Estimates, from a fitted model

# ML-estimated lattice parameter a [Å]; ML-estimated Debye temperature θ_D [K]
Gd5Bi3Cl (P63/mcm), 9.7, 170
GaPCl4NO4F (P213), 10.4, 200
ScInCl6 (R-3), 7.2, 210
Ba4NaPb3Se10I (P63), 9.7, 160
KTi3Bi2P6O25 (P-31c), 7.3, 440
InGe2BiTe5 (P-3m1), 4.57, 160
Ce2Ta14B (P42/mnm), 9.1, 230
Pr0.6Nd0.4ZnAgAs2 (P-3m1), 4.30, 260